Properties predicted by machine learning for real and hypothetical materials (not simulated directly).

[ML-r2SCAN with HSE06 band edges] VN on AlGaAs2(001) (remark: this method failed a lab check): n-type SBH = 1.18 eV
[ML-r2SCAN with HSE06 band edges] Ca2N/F-terminated diamond(110) metal-semiconductor junction (remark: this method failed a lab check): n-type SBH = 0.97 eV
[ML-r2SCAN with HSE06 band edges] TaSi2 on O-terminated diamond(001) (remark: this method failed a lab check): n-type SBH = 2.97 eV
[ML-r2SCAN with HSE06 band edges] TaB/β-Ga2O3(-201) metal-semiconductor junction (remark: this method failed a lab check): n-type SBH = -0.11 eV
[ML-r2SCAN with HSE06 band edges] ScGa/CdS(000-1) metal-semiconductor junction (remark: this method failed a lab check): n-type SBH = 0.18 eV
[ML-r2SCAN with HSE06 band edges] TaPt3/InGaP2(001) metal-semiconductor junction (remark: this method failed a lab check): n-type SBH = 0.82 eV
[ML-r2SCAN with HSE06 band edges] MgB2/CdZnTe2(110) metal-semiconductor junction (remark: this method failed a lab check): n-type SBH = 0.45 eV
[ML-r2SCAN with HSE06 band edges] ZrGe on 4H-SiC(000-1) (remark: this method failed a lab check): n-type SBH = 1.23 eV
[ML-r2SCAN with HSE06 band edges] ScRe2 on Ge(001) (remark: this method failed a lab check): n-type SBH = 0.37 eV
[ML-r2SCAN with HSE06 band edges] Er3Si5/ZnO(10-10) metal-semiconductor junction (remark: this method failed a lab check; 4f levels left out): n-type SBH = -0.40 eV
[ML-r2SCAN with HSE06 band edges] TaC/AlGaN2(0001) metal-semiconductor junction (remark: this method failed a lab check): n-type SBH = 2.04 eV
[ML-r2SCAN with HSE06 band edges] Ni on Si(110) (remark: this method failed a lab check): n-type SBH = 0.54 eV
[ML-r2SCAN with HSE06 band edges] Rh/diamond(111) metal-semiconductor junction (remark: this method failed a lab check): n-type SBH = 4.31 eV
[ML-r2SCAN with HSE06 band edges] LuSi/α-Ga2O3(0001) metal-semiconductor junction (remark: this method failed a lab check): n-type SBH = -0.05 eV
[ML-r2SCAN with HSE06 band edges] Ni4B3/ZnO(000-1) metal-semiconductor junction (remark: this method failed a lab check): n-type SBH = -0.19 eV
[ML-r2SCAN with HSE06 band edges] HfSn/InAs(110) metal-semiconductor junction (remark: this method failed a lab check): n-type SBH = -0.56 eV
[ML-r2SCAN with HSE06 band edges] HfMo2/SiGe(110) metal-semiconductor junction (remark: this method failed a lab check): n-type SBH = 0.54 eV
[ML-r2SCAN with HSE06 band edges] PdH/BeTe(110) metal-semiconductor junction (remark: this method failed a lab check): n-type SBH = 1.70 eV
[ML-r2SCAN with HSE06 band edges] Sn4As3/Si(100) metal-semiconductor junction (remark: this method failed a lab check): n-type SBH = 0.44 eV
[ML-r2SCAN with HSE06 band edges] PtSn2/H-terminated diamond(110) metal-semiconductor junction (remark: this method failed a lab check): n-type SBH = 4.91 eV
[ML-r2SCAN with HSE06 band edges] Nb3Ga/AlP(001) metal-semiconductor junction (remark: this method failed a lab check): n-type SBH = 0.55 eV
[ML-r2SCAN with HSE06 band edges] Zr3Ir/H-terminated diamond(111) metal-semiconductor junction (remark: this method failed a lab check): n-type SBH = 4.13 eV
[ML-r2SCAN with HSE06 band edges] Zr3Au/diamond(100) metal-semiconductor junction (remark: this method failed a lab check): n-type SBH = 3.99 eV
[ML-r2SCAN with HSE06 band edges] Hf2Pd/Ga2AsP(110) metal-semiconductor junction (remark: this method failed a lab check): n-type SBH = 0.88 eV